At the ML-DFT-r2SCAN level, amorphous SiO2/HfO2 with a mixed-oxide dipole layer (75% Sm, 25% Te) (remark: a learned potential made the glass; this method failed a lab check; the HfO2 is largely crystalline) shows a threshold shift of -0.492 V.
According to ML-DFT-r2SCAN, a-SiO2/a-HfO2 (Cs oxide layer) (remark: a learned potential made the glass; this method failed a lab check; the HfO2 is largely crystalline) has a threshold shift of -2.185 V.
According to ML-DFT-r2SCAN, amorphous SiO2/HfO2 with a mixed-oxide dipole layer (50% V, 50% Nb) (remark: a learned potential made the glass; this method failed a lab check; the HfO2 is largely crystalline) has a threshold shift of -0.266 V.
According to ML-DFT-r2SCAN, amorphous SiO2/HfO2 with a mixed-oxide dipole layer (75% Nb, 25% Eu) (remark: a learned potential made the glass; this method failed a lab check; the HfO2 is largely crystalline) has a threshold shift of -0.209 V.
According to ML-DFT-r2SCAN, amorphous SiO2/HfO2 with a dipole layer of Nd oxide (3.6×10¹⁴ cations/cm²) (remark: a learned potential made the glass; this method failed a lab check; the HfO2 is largely crystalline) has a threshold shift of -0.574 V.
According to ML-DFT-r2SCAN, (Ta,Tl)Ox-inserted amorphous SiO2/HfO2 at a cation dose of 10.9×10¹⁴ cm⁻² (50% Ta, 50% Tl) (remark: a learned potential made the glass; this method failed a lab check; the HfO2 is largely crystalline) has a threshold shift of -0.667 V.
According to ML-DFT-r2SCAN, amorphous SiO2/HfO2 with a mixed-oxide dipole layer (50% Al, 50% Tl) (remark: a learned potential made the glass; this method failed a lab check; the HfO2 is largely crystalline) has a threshold shift of -0.729 V.
According to ML-DFT-r2SCAN, amorphous SiO2/HfO2 with a mixed-oxide dipole layer (50% Ac, 50% Sr) (remark: a learned potential made the glass; this method failed a lab check; the HfO2 is largely crystalline) has a threshold shift of -0.920 V.
According to ML-DFT-r2SCAN, amorphous SiO2/HfO2 with an oxide layer of 50% Pr and 50% Zr (remark: a learned potential made the glass; this method failed a lab check; the HfO2 is largely crystalline) has a threshold shift of -0.373 V.
At the ML-DFT-r2SCAN level, amorphous SiO2/HfO2 with a mixed-oxide dipole layer (50% Ba, 50% Li) (remark: a learned potential made the glass; this method failed a lab check; the HfO2 is largely crystalline) shows a threshold shift of -1.199 V.
At the ML-DFT-r2SCAN level, amorphous SiO2/HfO2 with a mixed-oxide dipole layer (75% V, 25% Lu) (remark: a learned potential made the glass; this method failed a lab check; the HfO2 is largely crystalline) shows a threshold shift of -0.147 V.
At the ML-DFT-r2SCAN level, amorphous SiO2/HfO2 with a dipole layer of Pa oxide (3.6×10¹⁴ cations/cm²) (remark: a learned potential made the glass; this method failed a lab check; the HfO2 is largely crystalline) shows a threshold shift of -0.213 V.
According to ML-DFT-r2SCAN, amorphous SiO2/HfO2 with a mixed-oxide dipole layer (50% Po, 50% Y) (remark: a learned potential made the glass; this method failed a lab check; the HfO2 is largely crystalline) has a threshold shift of -0.736 V.
According to ML-DFT-r2SCAN, amorphous SiO2/HfO2 with a mixed-oxide dipole layer (75% W, 25% Ce) (remark: a learned potential made the glass; this method failed a lab check; the HfO2 is largely crystalline) has a threshold shift of -0.393 V.
At the ML-DFT-r2SCAN level, amorphous SiO2/HfO2 with a mixed-oxide dipole layer (75% V, 25% Al) (remark: a learned potential made the glass; this method failed a lab check; the HfO2 is largely crystalline) shows a threshold shift of -0.069 V.
According to ML-DFT-r2SCAN, amorphous SiO2/HfO2 with a mixed-oxide dipole layer (50% P, 50% Zr) (remark: a learned potential made the glass; this method failed a lab check; the HfO2 is largely crystalline) has a threshold shift of -0.293 V.
At the ML-DFT-r2SCAN level, amorphous SiO2/HfO2 with a mixed-oxide dipole layer (75% Sc, 25% Li) (remark: a learned potential made the glass; this method failed a lab check; the HfO2 is largely crystalline) shows a threshold shift of -0.406 V.
According to ML-DFT-r2SCAN, amorphous SiO2/HfO2 with a mixed-oxide dipole layer (50% Ba, 50% Ra) (remark: a learned potential made the glass; this method failed a lab check; the HfO2 is largely crystalline) has a threshold shift of -1.271 V.
According to ML-DFT-r2SCAN, amorphous SiO2/HfO2 with a mixed-oxide dipole layer (75% Be, 25% Hg) (remark: a learned potential made the glass; this method failed a lab check; the HfO2 is largely crystalline) has a threshold shift of -0.323 V.
According to ML-DFT-r2SCAN, (La,Lu)Ox-inserted amorphous SiO2/HfO2 at a cation dose of 10.9×10¹⁴ cm⁻² (50% La, 50% Lu) (remark: a learned potential made the glass; this method failed a lab check; the HfO2 is largely crystalline) has a threshold shift of -0.449 V.
At the ML-DFT-r2SCAN level, amorphous SiO2/HfO2 with an oxide layer of 75% Nd and 25% Sn (remark: a learned potential made the glass; this method failed a lab check; the HfO2 is largely crystalline) shows a threshold shift of -0.462 V.
At the ML-DFT-r2SCAN level, amorphous SiO2/HfO2 with a mixed-oxide dipole layer (75% Sr, 25% Nb) (remark: a learned potential made the glass; this method failed a lab check; the HfO2 is largely crystalline) shows a threshold shift of -0.963 V.
According to ML-DFT-r2SCAN, amorphous SiO2/HfO2 with a mixed-oxide dipole layer (75% Cs, 25% Be) (remark: a learned potential made the glass; this method failed a lab check; the HfO2 is largely crystalline) has a threshold shift of -1.914 V.
At the ML-DFT-r2SCAN level, amorphous SiO2/HfO2 with a mixed-oxide dipole layer (75% Ba, 25% Al) (remark: a learned potential made the glass; this method failed a lab check; the HfO2 is largely crystalline) shows a threshold shift of -1.076 V.
According to ML-DFT-r2SCAN, amorphous SiO2/HfO2 with a mixed-oxide dipole layer (75% Sr, 25% Dy) (remark: a learned potential made the glass; this method failed a lab check; the HfO2 is largely crystalline) has a threshold shift of -1.004 V.
At the ML-DFT-r2SCAN level, amorphous SiO2/HfO2 with a mixed-oxide dipole layer (75% Be, 25% Sr) (remark: a learned potential made the glass; this method failed a lab check; the HfO2 is largely crystalline) shows a threshold shift of -0.315 V.
According to ML-DFT-r2SCAN, amorphous SiO2/HfO2 with a mixed-oxide dipole layer (50% Mo, 50% Tm) (remark: a learned potential made the glass; this method failed a lab check; the HfO2 is largely crystalline) has a threshold shift of -0.130 V.
At the ML-DFT-r2SCAN level, amorphous SiO2/HfO2 with a mixed-oxide dipole layer (50% Te, 50% Sm) (remark: a learned potential made the glass; this method failed a lab check; the HfO2 is largely crystalline) shows a threshold shift of -0.544 V.
According to ML-DFT-r2SCAN, amorphous SiO2/HfO2 with a mixed-oxide dipole layer (75% Na, 25% Ta) (remark: a learned potential made the glass; this method failed a lab check; the HfO2 is largely crystalline) has a threshold shift of -1.332 V.
According to ML-DFT-r2SCAN, amorphous SiO2/HfO2 with a mixed-oxide dipole layer (75% Gd, 25% Sr) (remark: a learned potential made the glass; this method failed a lab check; the HfO2 is largely crystalline) has a threshold shift of -0.671 V.
According to ML-DFT-r2SCAN, amorphous SiO2/HfO2 with a mixed-oxide dipole layer (50% Ba, 50% Ge) (remark: a learned potential made the glass; this method failed a lab check; the HfO2 is largely crystalline) has a threshold shift of -0.804 V.
According to ML-DFT-r2SCAN, amorphous SiO2/HfO2 with a mixed-oxide dipole layer (75% Mg, 25% Na) (remark: a learned potential made the glass; this method failed a lab check; the HfO2 is largely crystalline) has a threshold shift of -0.754 V.